These calculated values have been blurred a little, so none is exact.

Method: approximate r²SCAN; property: lowest energy found relative to the nearest-neighbour configuration for defects 5.91 Å apart in charge state +2; structure: a sulfur dopant on a phosphorus site paired with a selenium dopant on a phosphorus site in indium phosphide (InP); value: 0.1 eV.
Result for a sulfur dopant on an arsenic site paired with a tellurium dopant on an arsenic site in CuAu-type In0.5Ga0.5As (an ordered alloy), approximate r²SCAN level, lowest energy found relative to the nearest-neighbour configuration for defects 5.92 Å apart in charge state +2: about -0.07 eV.
Evaluating the lowest energy found relative to the nearest-neighbour configuration for defects 4.44 Å apart in charge state -1 for an oxygen dopant on a sulfur site paired with a phosphorus dopant on a sulfur site in 2H-MoS2 (P63/mmc) with approximate r²SCAN gives -0.13 eV.
Result for Mg on Ga's site next to O on N's site in wurtzite GaN (P63mc), approximate r²SCAN level, lowest energy found relative to the nearest-neighbour configuration for defects 3.23 Å apart in charge state 0: about 0.63 eV.
For the lowest energy found relative to the nearest-neighbour configuration for defects 4.33 Å apart in charge state +2 for a fluorine dopant on an oxygen site paired with a titanium dopant on an aluminum site in sapphire (Al2O3), the approximate r²SCAN value is about -0.23 eV.
Modelling a fluorine dopant on an oxygen site paired with a germanium dopant on a gallium site in beta-Ga2O3 with approximate r²SCAN, one finds that the lowest energy found relative to the nearest-neighbour configuration for defects 3.65 Å apart in charge state +2 is -0.50 eV.
The value we adopt for the approximate r²SCAN lowest energy found relative to the nearest-neighbour configuration for defects 4.28 Å apart in charge state +1 of an aluminum dopant on a hafnium site paired with the oxygen vacancy in baddeleyite-type HfO2 is about 0.86 eV.
For Ga on Zn's site next to a vacancy of In in InGaZnO4 (P2/m, an ordered alloy) (remark: Ga_Zn–v_In can rearrange into a lower defect), the approximate r²SCAN lowest energy found relative to the nearest-neighbour configuration for defects 4.86 Å apart in charge state -2 is 0.20 eV.
For the lowest energy found relative to the nearest-neighbour configuration for defects 4.78 Å apart in charge state -2 of a fluorine dopant on an oxygen site paired with the indium vacancy in bixbyite In2O3, approximate r²SCAN yields about 0.93 eV.
The approximate r²SCAN lowest energy found relative to the nearest-neighbour configuration for defects 4.54 Å apart in charge state 0 for Lu on Hf's site next to Nb on Hf's site in monoclinic HfO2 (P21/c) is about 0.5 eV.
